Estimates from a network trained on simulations for real and hypothetical materials:

ML-r²SCAN+rVV10 predicts that HgPd2F6 (space group C2/m) has a formation enthalpy of -1.4 eV per atom. ML-r2SCAN predicts that Ag2NaLiMo6Se8 (space group P-1) has a formation enthalpy of -0.7 eV per atom.